Values estimated by a neural network for materials that may not exist

| Formula | Space group | System | Functional | Remark | Result |
|---|---|---|---|---|---|
| rhombohedral YSbS₃ | R3 | - | ML-r2SCAN meta-GGA | - | electronic permittivity 7.61 |
| tetragonal barium zirconium nitride BaZrN₂ | P4/nmm | (1 0 0) slab, from the bulk band edges | ML-r2SCAN meta-GGA | - | ionization energy 2.90 eV |
| tetragonal Pt-Al compound PtAl₈ | I4/mmm | - | ML-r2SCAN meta-GGA | - | plasma frequency 7.96 eV |
| Si-Al-O-N glass (cation ratio Si:Al = 66:34, N/(N+O) = 0.28) | - | - | ML-r2SCAN meta-GGA | a learned potential made the glass | static dielectric constant 6.53 |
| Fe(110)/diamond-structured C(111) | - | - | ML-r2SCAN+rVV10 with HSE06 band edges | - | electron barrier 3.90 eV |
| amorphous B₀.₈Lu₀.₂O₁.₅ on MoS₂ monolayer | - | - | ML-r2SCAN with hybrid band edges | a learned potential made the glass; this method failed a lab check | electron barrier 3.22 eV |
| cubic Tb-Zr-In compound TbZrIn₆ | Fm-3m | - | ML-r2SCAN meta-GGA | - | phonon-limited resistivity at 300 K 16.9 μΩ cm |
| CaSn2O5 | P-1 | Ca migration by the vacancy mechanism, charge: 2, path: the easiest | ML-r2SCAN on a learned potential's paths | - | migration barrier 3.13 eV |
| Ba3Si6O12N2 | Pnma | (211) surface | ML-r2SCAN meta-GGA | - | ionization energy 5.32 eV |
| AlMgLaOx glass (Al:Mg:La = 57:36:7) | - | - | ML-r2SCAN+rVV10 | a learned potential made the glass | formation energy -3.19 eV/atom |
| cubic ordered In₀.₃₇₅Ga₀.₃₇₅Al₀.₂₅As | I-43m | - | ML-r2SCAN+rVV10 | - | formation energy -0.42 eV per atom |
| I4/mcm Mo5Si3(101) on R-3m Bi4Te3(10-14) | - | - | ML-r2SCAN+rVV10 | this method failed a lab check | work of separation 2.20 J/m² |
| NaAu31S16 | R-3m | - | ML-r2SCAN meta-GGA | - | electronic permittivity 7.02 |
| HfPOx glass (Hf:P = 88:12) | - | - | ML-r2SCAN+rVV10 | a learned potential made the glass | density 8.47 g/cm³ |
| CuSn15Te8S8 | C2 | (201) surface | ML-r2SCAN meta-GGA | - | surface energy 0.19 J/m² |
| rhombohedral sodium hexafluorophosphate | R-3 | phosphorus-on-sodium antisite defect (P_Na), in the growth that favours it most | ML-r2SCAN with HSE06 band edges | further charges may be stable | formation energy with Fermi level in mid gap 2.57 eV |
| orthorhombic Ni-Ir-Sn compound Ni₅Ir₂Sn | Cmmm | - | ML-r2SCAN meta-GGA | - | shear modulus 92 GPa |
| orthorhombic ordered HfGe₁.₅Si₀.₅ | Pmma | - | ML-HSE06 hybrid DFT | - | estimated band gap 0.00 eV |
| bilayer Bi2TeSe2 | - | - | ML-r2SCAN+rVV10 | this method failed a lab check | work of separation 0.291 J/m² |
| cubic zinc oxide | Fm-3m | missing zinc atom (v_Zn) | ML-HSE06 hybrid DFT | further charges may be stable | transition level above valence band (0/-1) 0.28 eV |
| SiLaOx glass (Si:La = 52:48) | - | - | ML-r2SCAN meta-GGA | a learned potential made the glass | static dielectric constant 13.5 |
| rhombohedral Li₃Sc₅Cr₂C₆O₂₄ | R-3 | - | ML-DD-RSH-CAM with spin-orbit coupling | - | estimated band gap 6.39 eV |
| orthorhombic lithium cobalt boride Li₂Co₅B₄ | Fmmm | (1 1 3) slab | ML-r2SCAN meta-GGA | - | work function 4.17 eV |
| monoclinic nickel gold oxide Ni₉Au₂O₁₃ | P2/m | (1 0 -4) slab | an ML model of the study of adsorption in HSE06+D4 (starting from r2SCAN's structures) | - | adsorption energy of H by HSE06+D4 -1.80 eV |
| GaS monolayer supported on ZrC(100) | - | - | ML-r2SCAN+rVV10 | - | unrelaxed work of separation 0.50 J/m² |
| tetragonal BaCu₄VO(PO₄)₄ | P42₁2 | promethium-for-barium substitution (Pm_Ba), in the growth that favours it most | ML-r2SCAN with HSE06 band edges | further charges may be stable | formation energy with Fermi level in mid gap 1.39 eV |
| B-Si-Zr-O-N glass (cation ratio B:Si:Zr = 45:42:13, N/(N+O) = 0.05) | - | - | ML-r2SCAN+rVV10 | a learned potential made the glass | formation energy -2.75 eV/atom |
| RbGeNbSe4 | I-4 | - | ML-r2SCAN+rVV10 | - | estimated band gap 1.26 eV |
| In0.125Al0.5Ga0.375P/GaAs0.5Sb0.5 on ZnS0.375Te0.625(110) | - | - | ML-HSE06 with spin–orbit coupling | this method failed a lab check | electron barrier from the first layer into the second 0.10 eV |
| Nb7Zn4MoPt2 | Cmmm | - | ML-r2SCAN meta-GGA | - | estimated band gap 0.00 eV |
| orthorhombic titanium niobium boride Ti₂Nb₃B₆ | Cmmm | - | ML-r2SCAN meta-GGA | - | estimated band gap 0.00 eV |
| ZnAgMgS2 | Cm | - | ML-r2SCAN meta-GGA | - | formation energy -0.86 eV per atom |